However they are worded, all statements below give machine-learned estimates of the named method's results, not calculations or measurements. Some random noise has been added.

Q: What is the ML-estimated HSE06 hybrid DFT binding energy of the complex (positive means attraction) for neutral defects for Br on S's site next to Y on Zn's site in zinc-blende ZnS (F-43m)? A: about -0.03 eV.
The value we adopt for the ML-estimated HSE06 hybrid DFT binding energy (positive if they attract) (between neutral defects) of Nb on Si's site next to Pt on Si's site in diamond cubic Si (Fd-3m) is 1.9 eV.
The ML-estimated HSE06 hybrid DFT prediction for the pairing energy (neutral pair from neutral constituents, energy cost of separating the pair) of the In-Ni pair (In_Zn–Ni_Zn) in ZnO is 0.70 eV.
ML-estimated r2SCAN+rVV10 interfacial work of separation (both surfaces relaxed, impurity retained by the one that binds it more strongly) for Ir (001) deposited over H impurities at 1.1e15 cm⁻² on RuB2 (110) (remark: this method has passed no lab check, and failed one on pairs that react): 2.98 J m-2.
Method: ML-estimated r2SCAN meta-GGA; property: relaxed separation work; structure: the Pt (001)/La2SiO5 (100) interface after the addition of an amount of Zr equivalent to 0.69 ML (remark: not checked against measurements); value: about 1.2 J m-2.
With exchange and correlation described by ML-estimated r2SCAN meta-GGA, the bulk-to-interface segregation energy for a single Te atom replacing Si at an interface site in the amorphous SiN0.52O1.22/Si (100) stack (remark: an idealized interface; a learned potential made the glass) is -0.84 eV.
The ML-estimated HSE06 hybrid DFT number for the binding energy (neutral pair from neutral constituents, energy released on pairing) of Ti on Si's site next to interstitial H in HfSiO4 (I41/amd) is 1.08 eV.
The ML-estimated HSE06 hybrid DFT prediction for the binding energy Eb for neutral pair from neutral constituents (positive if bound) of a Hf–C defect pair (Hf_i–C_i) in MgO is 7.1 eV.
At the ML-estimated HSE06 hybrid DFT level, the E$_{b}$ (positive if bound) for neutral pair from neutral constituents for the Au-C pair (Au$_{\mathrm{Si}}$–C$_{\mathrm{N}}$) in β-N$_{4}$Si$_{3}$ is 2.3 eV.
